ML estimates for known or invented materials (not calculations)

ML-r2SCAN run on ZrN contact to c-BN (001) finished: interfacial energy γ = 3.3 J/m²
ML-r2SCAN run on HfSi2 contact to c-BN (001) finished: interfacial energy γ = 2.5 J/m²
ML-r2SCAN run on PtGe2 contact to InP (001) finished: interfacial energy γ = 0.7 J/m²
ML-r2SCAN run on Mg2La contact to c-BN (110) finished: interfacial energy γ = 2.7 J/m²
ML-r2SCAN run on ErGa2 contact to GaSb (110) finished: interfacial energy γ = 0.6 J/m²
ML-r2SCAN run on TiAl on 4H-SiC(0001) finished: interfacial energy γ = 0.8 J/m²
ML-r2SCAN run on TiAl3 contact to ZnTe (001) finished: interfacial energy γ = 1.0 J/m²
ML-r2SCAN run on Ti5Ge3 contact to CdSe (0001) finished: interfacial energy γ = -0.1 J/m²
ML-r2SCAN run on MgGa2 contact to AlGaN2 (000-1) finished: interfacial energy γ = 1.0 J/m²
ML-r2SCAN run on NiBi2 contact to InAlP2 (001) finished: interfacial energy γ = 0.5 J/m²
ML-r2SCAN run on Ti2AlN on InAs(001) finished: interfacial energy γ = -0.5 J/m²
ML-r2SCAN run on ErS on CdSe(0001) finished: interfacial energy γ = -0.7 J/m²
ML-r2SCAN run on Co on ZnO(0001) finished: interfacial energy γ = 2.5 J/m²
ML-r2SCAN run on ScNiSi contact to Cd2SeTe (110) finished: interfacial energy γ = 0.2 J/m²
ML-r2SCAN run on Sc3Si5 on AlAs(001) finished: interfacial energy γ = 0.3 J/m²
ML-r2SCAN run on HfIr3 on AlGaSb2(110) finished: interfacial energy γ = 0.7 J/m²